Machine-learning estimates, not calculations

When C at an interstitial site next to a substitutional C impurity at the Al site in alpha-aluminum(III) oxide is calculated with ML-HSE (remark: shallow levels aren't counted), the (3−/5−) CTL above the VBM is 7.42 eV.